Estimates only: a machine-learned model predicted what each named method would give, and no value below is a calculation or measurement. Some random noise has been added.

Modelling the Nb_i defect and an extra Fe atom between lattice sites on neighbouring sites in rock-salt MgO (remark: all defects neutral) with ML-estimated HSE06, one finds that the pairwise binding energy is 4.7 eV.
What does ML-estimated r2SCAN give for the work of separation of Nb(110) on TiO2-ended cubic perovskite-type BaTiO3(001) with a sheet density of 8.4e14 Zr atoms per cm² where the two meet (remark: not checked against measurements)? 2.69 J/m².
For reference, the ML-estimated r2SCAN relaxed work of separation (cost per unit area of detaching the film, with the impurity on the more favourable face) for an interface holding 3.9 atoms/nm² of Al between Ni(111) and tetragonal zirconia-type ZrO2(001) (remark: not checked against measurements) is 1.17 J/m².
In the ML-estimated HSE06 description of a single C atom replacing Hf directly beside Ti at an interstitial site in Hf0.5Zr0.5O2 in hafnia's polar orthorhombic form, with Hf and Zr in alternate (001) planes, the association energy (energy released on pairing, with all species neutral) is 3.8 eV.
The pair binding energy (energy of the isolated neutral defects minus that of the neutral pair) obtained with ML-estimated HSE06 for the B interstitial and a single Si atom replacing Sn on neighbouring sites in litharge-type SnO is about 0.7 eV.
Here the defect-pair binding energy (all species neutral, positive for attraction) for the first-neighbour pair formed by a single O interstitial and one Zn atom in place of a host Si atom in Si (Fd-3m) is given by ML-estimated HSE06 as 0.5 eV.
System: the Ti3Rh5 (relaxed from COD 1523696)/SiGe(110) heterointerface hosting an interstitial Ni atom (remark: an idealized interface); functional: ML-estimated r2SCAN; interfacial dopant segregation energy: -1.39 eV.
In this work, the pair binding energy (energy of the isolated neutral defects minus that of the neutral pair) for the nearest-neighbour pair of the S_i defect and the Zr_i defect in SiGe at the ML-estimated HSE06 level is 1.47 eV.
Here the interface segregation energy for interstitial Pd where amorphous Al2Si2O7 meets Ge(001) (remark: an idealized interface; a learned potential made the glass) is given by ML-estimated r2SCAN as about -1.0 eV.
In this work, the association energy (energy released on pairing, with all species neutral) for Se occupying one Si site as a nearest neighbour of interstitial Ni in SiGe (F-43m) at the ML-estimated HSE06 level is 0.7 eV.
The ML-estimated r2SCAN number for the relaxed work of adhesion of Cu(111) in contact with rutile-type SnO2(101) across an interface containing H at an areal density of 8.6 nm^-2 (remark: not checked against measurements) is about 0.9 J/m2.
